Estimated by a model fitted to DFT

| Compound | Symmetry | System | Method | Migration barrier [eV] |
|---|---|---|---|---|
| C1 Si1 | P63mc | diffusion of Si-site Cl via Si vacancies, 4H, charge state +2 | ML-HSE06 | 6.08 |
| O2 Ti1 | I41/amd | diffusion of O-site As via O vacancies, anatase, charge state +1 | ML-predicted r2SCAN | 2.17 |